Estimates for ideal, clean interfaces

- Fm-3m NbN(100) on Immm K2PtS2(001): estimated r2SCAN+rVV10 (remark: this method failed a lab check: work of separation) work of interfacial separation 0.3 J/m^2
- orthorhombic YSi(010)/orthorhombic Ru₄Si₃(001): estimated r2SCAN+rVV10 work of interfacial separation 3.4 J/m^2
- cubic RuAl(110)/tetragonal Fe₂B(211): estimated r2SCAN+rVV10 work of interfacial separation 4.2 J/m^2
- tetragonal Ca₄As₂O(001)/cubic PbTiO₃(100): estimated r2SCAN+rVV10 work of interfacial separation 1.1 J/m^2
- Fd-3m LaMg2(111) on P63/mmc PtSn(10-10): estimated r2SCAN+rVV10 work of interfacial separation 2.5 J/m^2
- P63/mmc La(0001) on P63/m Si3N4(0001): estimated r2SCAN+rVV10 (remark: this method failed a lab check: work of separation) work of interfacial separation 3.5 J/m^2
- Pd(001)/HfSiO₄(100) (zircon structure): estimated r2SCAN+rVV10 (remark: this method failed a lab check: a work of adhesion's change between two substrates) work of separation (WoS) 1.1 J/m^2
- hexagonal BeO(101̄0)/orthorhombic ZnGeN₂(100): estimated r2SCAN+rVV10 work of interfacial separation 0.9 J/m^2
- orthorhombic Nb₅B₆(010)/hexagonal TiB₂(101̄1): estimated r2SCAN+rVV10 work of interfacial separation 4.3 J/m^2
- tetragonal SrHCl(001)/orthorhombic SrHfO₃(010): estimated r2SCAN+rVV10 work of interfacial separation 0.7 J/m^2
- monoclinic NbAs₂(201̄)/rhombohedral Ga₃PO₇(112̄0): estimated r2SCAN+rVV10 (remark: this method failed a lab check: work of separation) work of interfacial separation 1.6 J/m^2
- hexagonal Re(101̄0)/orthorhombic Ir₃Si₄(100): estimated r2SCAN+rVV10 work of interfacial separation 4.1 J/m^2
- pyrite-type PdSb₂(111)/hexagonal Hf₂S(0001): estimated r2SCAN+rVV10 work of interfacial separation 3.4 J/m^2
- β-Mo₂N(101)/cubic Ni₃Ge(111): estimated r2SCAN+rVV10 work of interfacial separation 4.3 J/m^2
- P63/mcm Sc5Ge3(10-10) on Fddd Ag2SO4(011): estimated r2SCAN+rVV10 (remark: this method failed a lab check: work of separation) work of interfacial separation 2.6 J/m^2
- Pd(001)/BeAl₂O₄(101) (olivine structure): estimated r2SCAN+rVV10 (remark: this method failed a lab check: a work of adhesion's change between two substrates) work of separation (WoS) 1.5 J/m^2